Estimates for ideal, clean interfaces

Q: What does surrogate r²SCAN+rVV10 give for HfGe₂(021) grown on TlCl(110) (remark: this method failed a lab check: work of separation)?
A: The W_sep is 0.51 J/m^2.

Q: What does surrogate r²SCAN+rVV10 give for La(111) bonded to GeO₂(110) (rutile structure) (remark: this method failed a lab check: a work of adhesion's change between two substrates)?
A: The W_sep is 2.76 J/m^2.

Task: estimate the surrogate r²SCAN+rVV10 result for HfSi₂(001) grown on Fe₃Si(100).
Answer: W_sep 3.89 J/m^2

Q: What does surrogate r²SCAN+rVV10 give for NdOBr(001) grown on Ba₂MgWO₆(100)?
A: The W_sep is 0.43 J/m^2.